- Ba3Sn2Tl6 (0 0 1) (No. 139): ML-r2SCAN work function φ 2.95 eV
- CaYFeTaO6 (No. 7): ML-r2SCAN+U estimated band gap 2.62 eV
- ThSiGe (Pnma), (120) surface: ML-r2SCAN surface energy σ 1.02 J m-2
- Se9O23F8 (1 1 1) (No. 8): ML-r2SCAN+U+rVV10 surface energy σ 0.21 J m-2
- amorphous Se87Ta13: ML-r2SCAN+rVV10 (remark: a learned potential made the glass) mass density (ρ) 4.85 g/cm³
- amorphous Te55Ge34S11: ML-r2SCAN with HSE06's shift (remark: a learned potential made the glass; this method failed a lab check) estimated Tauc optical gap 0.56 eV
- amorphous ZnO0.46N0.36: ML-r2SCAN+rVV10 (remark: a learned potential made the glass) mass density (ρ) 5.34 g/cm³
- TiN(100)/monolayer ZrSe2 contact: ML-r2SCAN+rVV10 work of adhesion W_adh for rigid separation 1.00 J m-2
- AlGaAs2(110) covered by ZrNi2Ga: ML-r2SCAN with HSE06 band edges (remark: this method failed a lab check) electron Schottky barrier 0.77 eV
- ScZn12 on GaN(10-10): ML-r2SCAN with HSE06 band edges (remark: this method failed a lab check) electron Schottky barrier 1.02 eV
- amorphous Hf0.89La0.11O1.18N0.51: ML-r2SCAN+rVV10 (remark: a learned potential made the glass) modulus of elasticity 147 GPa
- BaTiOF4 (No. 29): ML-HSE06 E_form -3.72 eV/atom